Estimates, from a fitted model

Columns: ML-estimated highest phonon frequency [cm⁻¹]; ML-estimated atomic volume [Å³ per atom]; ML-estimated Debye characteristic temperature [K]; ML-estimated heat of formation [eV/atom]
RbMnVO₄ 920 16.20 330 -2.36
CeAs₀.₉Sb₀.₁ (Fm3̄m, #225) 190 28.2 250 -1.60
MgO3Y 650 11.53 590 -3.32
PrCrI2O8 810 14.50 300 -1.61
BaY₂B₂O₇ 1300 13.09 410 -3.43
RbTaN2 960 19.46 250 -1.01
NdCr₀.₈Ti₀.₂Ge 280 20.6 260 -0.65
F 1100 15.15 160 -0.22
LaO 300 17.13 360 -3.13
BrO 720 22.1 140 -0.07
Sc₂C₀.₉₅N₀.₀₅ 540 17.31 470 -0.68
RuFeBi₀.₈₅Nd₀.₁₅PbO₆ 680 12.93 300 -1.42
CsP4N7 1300 12.32 620 -0.63
Ca₂ZnWO₆ 830 11.70 440 -2.72
Rb₂TiF₆ 640 16.41 250 -3.44
NaNiAs 270 18.18 260 -0.41